H$_{6}$C$_{2}$SN$_{2}$ [C2], Mg at the H position ($\mathrm{Mg_{H}}$) by ML-r2SCAN with HSE06 band edges (remark: further charges may be stable) → transition level ε(0/−) measured from the VBM 3.16 eV
F1 O3 P1 Sn1 [P2$_{1}$/c], K at the Sn position ($\mathrm{K_{Sn}}$) by ML-r2SCAN+rVV10 with HSE06 band edges (remark: further charges may be stable) → transition level ε(0/−) measured from the VBM 1.25 eV